Estimates for ideal, clean interfaces

LiF(100) (Fm-3m) on RuGe(100) (P2_13) by ML-r2SCAN+rVV10 -> ideal work of separation (W_sep) 0.41 J/m2
FePt(101) (P4/mmm) on V3Si(100) (Pm-3n) by ML-r2SCAN+rVV10 -> ideal work of separation (W_sep) 4.5 J/m2
R32 Ni3Se2(10-11) on I4/mmm OsAl2(001) by ML-r2SCAN+rVV10 (remark: this method failed a lab check: work of separation) -> ideal work of separation (W_sep) 1.92 J/m2
PbBrF(001) (P4/nmm) on TiO2(101) (P4_2/mnm) by ML-r2SCAN+rVV10 -> ideal work of separation (W_sep) 0.27 J/m2